Estimated by a model fitted to DFT

According to ML-predicted hybrid DFT (HSE06), the complex formed by Y substituting for Si and Sc substituting for C in 4H-silicon carbide has a binding energy of the complex (Sc_C^1- + Y_Si^1- -> (Sc_C–Y_Si)^2-, positive = bound) of -0.14 eV. According to ML-predicted hybrid DFT (HSE06), the complex formed by W substituting for Hf and B substituting for Hf in o-hafnia (No. 29) has a binding energy of the complex (B_Hf^1+ + W_Hf^2+ -> (B_Hf–W_Hf)^3+, positive = bound) of 0.47 eV. At the surrogate hybrid DFT (HSE06) level, Si on Ga's site next to interstitial Na in zinc-blende GaAs (F-43m) shows a binding energy of the complex (Si_Ga^1+ + Na_i^1+ + 2 e⁻ -> (Si_Ga–Na_i)^0, positive = bound) of -0.09 eV. According to ML-estimated hybrid DFT (HSE06), the complex formed by Sr substituting for Zr and S substituting for O in monoclinic zirconium dioxide (No. 14) has a binding energy of the complex (S_O^2+ + Sr_Zr^2- -> (S_O–Sr_Zr)^0, positive = bound) of 1.45 eV.